Surrogate-model predictions

According to ML-r²SCAN+rVV10, I4/mmm Ba2PbO4(001) on I-42d MgSiAs2(001) has an ideal work of separation (W_sep) of 1.31 J m⁻². At the ML-r²SCAN+rVV10 level, the cubic BaSe (100)/hexagonal MgTe (10-10) interface shows an ideal work of separation (W_sep) of 0.5 J m⁻². At the ML-r²SCAN+rVV10 level, the tetragonal Ni3P (110)/hexagonal InGaO3 (10-10) interface (remark: this method failed a lab check: work of separation) shows an ideal work of separation (W_sep) of 1.21 J m⁻². According to ML-r²SCAN+rVV10, Fm-3m NbN(100) on Pbca HfO2(001) (remark: this method failed a lab check: work of separation) has an ideal work of separation (W_sep) of 1.79 J m⁻². According to ML-r²SCAN+rVV10, P42/mnm RuO2(110) on I4/mmm NbPd3(001) has an ideal work of separation (W_sep) of 3.93 J m⁻². At the ML-r²SCAN+rVV10 level, Im-3m Ta(111) on Fm-3m Cu(111) shows an ideal work of separation (W_sep) of 3.58 J m⁻². According to ML-r²SCAN+rVV10, the cubic Ag (110)/cubic BaF2 (111) interface (remark: this method failed a lab check: work of separation) has an ideal work of separation (W_sep) of 0.44 J m⁻². At the ML-r²SCAN+rVV10 level, La(111) on TaN-ended Ta2N(10−11) (ε-Fe2N structure) (remark: this method has passed no lab check, and failed one on pairs that react) shows a separation work of 2.69 J m⁻². At the ML-r²SCAN+rVV10 level, C2/m NbAs2(001) on Pnnm NiSb2(010) shows an ideal work of separation (W_sep) of 1.85 J m⁻². At the ML-r²SCAN+rVV10 level, the cubic HoMg (100)/hexagonal Dy (0001) interface shows an ideal work of separation (W_sep) of 2.06 J m⁻². At the ML-r²SCAN+rVV10 level, the orthorhombic HfSi2 (010)/orthorhombic GeS (100) interface (remark: this method failed a lab check: work of separation) shows an ideal work of separation (W_sep) of 1.91 J m⁻². According to ML-r²SCAN+rVV10, the cubic Co2MnSn (100)/orthorhombic CaCl2 (100) interface (remark: this method failed a lab check: work of separation) has an ideal work of separation (W_sep) of 0.77 J m⁻². According to ML-r²SCAN+rVV10, the orthorhombic Zr2Se (100)/orthorhombic ZrGe2 (010) interface has an ideal work of separation (W_sep) of 2.43 J m⁻². At the ML-r²SCAN+rVV10 level, the tetragonal Sn (110)/hexagonal FeSn (20-21) interface shows an ideal work of separation (W_sep) of 1.79 J m⁻². According to ML-r²SCAN+rVV10, the tetragonal Sr2TiO4 (001)/cubic ZnRh2O4 (100) interface has an ideal work of separation (W_sep) of 1.44 J m⁻². At the ML-r²SCAN+rVV10 level, the tetragonal TaRu (110)/cubic VTc (100) interface shows an ideal work of separation (W_sep) of 5.57 J m⁻².